Estimates, from a fitted model

For each compound: ML-estimated energy gap [eV]; ML-estimated thermal conductivity k [W/m·K]; ML-estimated average atomic volume [Å³]
P2₁ KEuGeSe₂S₂ | 1.53 1.03 27.1
Cs₀.₇K₀.₃I | 5.78 0.81 47.5
RbIn(SI₄)₂ | 1.94 0.452 40.0
Ca5Gd8Zn4O21 | 4.87 1.89 13.33
BaSm₂Al₂S₇ | 2.80 0.82 23.3
SrIBr | 5.54 0.74 35.2
V2S2O9 | 2.49 5.01 11.69
Zn0.63Mg0.37Ga2O4 | 4.65 7.9 10.45